crystal; space group; theory; bulk modulus [GPa]
rhombohedral V₄Pd₂C₃; R-3m; ML-r2SCAN; 234
Y3SbO6; R-3; ML-r2SCAN; 138
cubic Mn₄Be₃Ge₃O₁₃; P-43n; ML-r2SCAN; 126
rhombohedral LuSbTe₃; R3m; ML-r2SCAN+D4; 28.6
tetragonal CuInGeTe₄; I-4; ML-r2SCAN; 30.4
monoclinic Hf₃MoN₆; P2₁/m; ML-r2SCAN; 224
triclinic Sr₆Bi₂O₁₁; P1; ML-r2SCAN; 89
tetragonal LiSc₄Ni₃; I4/mmm; ML-r2SCAN; 87
orthorhombic Mg₂InAu₄Zn; Cmm2; ML-r2SCAN; 101
orthorhombic CaMg₄Si₃Ni₆Pt₅; Pmm2; ML-r2SCAN; 144
Sr2CuSn; P21/m; ML-r2SCAN; 31.8
TaTiBi7Sb2O20; P-31c; ML-r2SCAN; 98